Task: estimate the ML-r2SCAN meta-GGA result for a-Zr₀.₅Y₀.₃₂Hf₀.₁₈Ox (remark: a learned potential made the glass).
Answer: static k value 21.8

Task: estimate the ML-r2SCAN meta-GGA result for amorphous hafnium titanium zirconium oxide (Ti/(Hf+Ti+Zr) = 0.25, Zr/(Hf+Ti+Zr) = 0.08) (remark: a learned potential made the glass).
Answer: static k value 21.7

Task: estimate the ML-r2SCAN meta-GGA result for a-Si-B-O-N (cation ratio Si:B = 53:47, N/(N+O) = 0.56) (remark: a learned potential made the glass).
Answer: static k value 5.40

Q: What does ML-r2SCAN meta-GGA give for a-Ge–Te–Se–S (16 at.% Ge, 57 at.% Te, 18 at.% Se and 9 at.% S) (remark: a learned potential made the glass)?
A: The static k value is 20.7.

Task: estimate the ML-r2SCAN meta-GGA result for amorphous Sb20Se80 (remark: a learned potential made the glass).
Answer: static k value 16.9

Task: estimate the ML-r2SCAN meta-GGA result for amorphous In43B26H31 at 2.258 g/cm³ (remark: a learned potential made the glass).
Answer: static k value 19.1

Q: What does ML-r2SCAN meta-GGA give for amorphous In38Ge12Se50 (remark: a learned potential made the glass)?
A: The static k value is 23.0.

Task: estimate the ML-r2SCAN meta-GGA result for a-Hf-Al-Zr-La-O-N (cation ratio Hf:Al:Zr:La = 48:21:20:11, N/(N+O) = 0.31) (remark: a learned potential made the glass).
Answer: static k value 21.5

Q: What does ML-r2SCAN meta-GGA give for a-Al-Hf-O-N (cation ratio Al:Hf = 77:23, N/(N+O) = 0.46) (remark: a learned potential made the glass)?
A: The static k value is 12.6.

Q: What does ML-r2SCAN meta-GGA give for amorphous La37Se63 (remark: a learned potential made the glass)?
A: The static k value is 23.8.

Q: What does ML-r2SCAN meta-GGA give for a-La₀.₅₆Hf₀.₂₉Ti₀.₁₅Ox (remark: a learned potential made the glass)?
A: The static k value is 23.3.

Q: What does ML-r2SCAN meta-GGA give for amorphous La53Hf20Lu17Zn10 oxide (remark: a learned potential made the glass)?
A: The static k value is 22.1.

Q: What does ML-r2SCAN meta-GGA give for a-P-Si-O-N (cation ratio P:Si = 70:30, N/(N+O) = 0.11) (remark: a learned potential made the glass)?
A: The static k value is 4.74.

Q: What does ML-r2SCAN meta-GGA give for amorphous Hf47Al47Pb6 oxide (remark: a learned potential made the glass)?
A: The static k value is 14.6.

Q: What does ML-r2SCAN meta-GGA give for a-Ge–As–Sb–Se (20 at.% Ge, 2 at.% As, 15 at.% Sb and 63 at.% Se) (remark: a learned potential made the glass)?
A: The static k value is 12.6.

Task: estimate the ML-r2SCAN meta-GGA result for a-Ti₀.₆₉B₀.₁₉Si₀.₁₂Ox (remark: a learned potential made the glass).
Answer: static k value 17.4

Q: What does ML-r2SCAN meta-GGA give for a-Ta-O-N (N/(N+O) = 0.25) (remark: a learned potential made the glass)?
A: The static k value is 23.0.

Task: estimate the ML-r2SCAN meta-GGA result for amorphous As37Se7S56 (remark: a learned potential made the glass).
Answer: static k value 8.8

Task: estimate the ML-r2SCAN meta-GGA result for amorphous lanthanum bismuth oxide (Bi/(La+Bi) = 0.47) (remark: a learned potential made the glass).
Answer: static k value 22.7

Q: What does ML-r2SCAN meta-GGA give for a-Si-Sr-O-N (cation ratio Si:Sr = 90:10, N/(N+O) = 0.22) (remark: a learned potential made the glass)?
A: The static k value is 5.90.

Task: estimate the ML-r2SCAN meta-GGA result for a-Ca₀.₅₇Nb₀.₃₃La₀.₁Ox (remark: a learned potential made the glass).
Answer: static k value 17.4

Task: estimate the ML-r2SCAN meta-GGA result for amorphous Nb76Al24 oxide (remark: a learned potential made the glass).
Answer: static k value 17.8

Task: estimate the ML-r2SCAN meta-GGA result for amorphous Si10Ge12Se67Te11 (remark: a learned potential made the glass).
Answer: static k value 8.7

Task: estimate the ML-r2SCAN meta-GGA result for a-Si₀.₅₂Y₀.₃₈Ta₀.₁Ox (remark: a learned potential made the glass).
Answer: static k value 10.1

Q: What does ML-r2SCAN meta-GGA give for amorphous Mo oxide (remark: a learned potential made the glass)?
A: The static k value is 13.8.

Task: estimate the ML-r2SCAN meta-GGA result for amorphous Si52H48 at 1.882 g/cm³ (remark: a learned potential made the glass).
Answer: static k value 9.3

Q: What does ML-r2SCAN meta-GGA give for amorphous In60Zr25Ga15 oxide (remark: a learned potential made the glass)?
A: The static k value is 17.3.

Q: What does ML-r2SCAN meta-GGA give for a-Si₀.₇₂Ta₀.₂₁Al₀.₀₇Ox (remark: a learned potential made the glass)?
A: The static k value is 5.53.

Q: What does ML-r2SCAN meta-GGA give for amorphous Si55N26B16H3 at 2.353 g/cm³ (remark: a learned potential made the glass)?
A: The static k value is 14.1.

Task: estimate the ML-r2SCAN meta-GGA result for amorphous Fe84P16 oxide (remark: a learned potential made the glass).
Answer: static k value 12.2

Task: estimate the ML-r2SCAN meta-GGA result for a-Sn–Ge–Sb–Se (18 at.% Sn, 3 at.% Ge, 6 at.% Sb and 73 at.% Se) (remark: a learned potential made the glass).
Answer: static k value 14.3

Task: estimate the ML-r2SCAN meta-GGA result for a-Ba₀.₄₁In₀.₃₁Sn₀.₂₈Ox (remark: a learned potential made the glass).
Answer: static k value 14.3